Estimates, from a fitted model

Columns: ML-estimated Debye temperature [kelvin]; ML-estimated melting point [K]; ML-estimated heat of formation [eV/atom]; ML-estimated indentation hardness [GPa]
SrCuIn, 223, 1031, -0.30, 2.71
AgZn2GaS4, 302, 1466, -0.83, 2.71
Er₀.₁₅Dy₀.₈₅Ni₀.₇₄Bi₁.₇₆, 183, 1372, -0.62, 2.09
Na₃Zn₂SbO₆, 477, 1557, -1.87, 3.50
Mo0.79Re0.21, 412, 2601, 0.00, 5.7
Sb2Pb, 166, 727, -0.06, 1.27
CoBi₄, 125, 634, 0.07, 1.42
Be₅ZrP, 779, 2024, -0.46, 13.0
Dy₆Mg₄NiGe₇, 327, 1708, -0.76, 5.5
LuRh₄Au, 278, 1870, -0.42, 3.58
Nd6SO12, 385, 2170, -3.44, 6.6
SnTeS4, 213, 797, -0.25, 1.34
tetragonal Ba₂CuTe₀.₆₉W₀.₃₁O₆ (I4/m), 356, 1732, -2.25, 7.2
Pb0.15Sn0.85Cl2, 160, 541, -1.12, 0.499
Hf₅Pt₃, 190, 2372, -0.92, 6.4
NaFe₂P₂, 384, 1360, -0.56, 5.4
LaVSi₃, 450, 1748, -0.64, 8.3
HoB₆, 614, 2683, -0.44, 23.0
YbClCu₄, 255, 1206, -0.55, 3.09
V2Sb0.3S0.7C, 491, 2024, -0.66, 7.6
PbHf0.8Sn0.2O3, 328, 1675, -2.52, 5.6
LaRu4Sn12, 258, 1388, -0.29, 4.30
TaN₆, 254, 644, 0.30, 3.34
RbCoTe₃Ru₂Pt₂, 173, 1254, -0.35, 3.51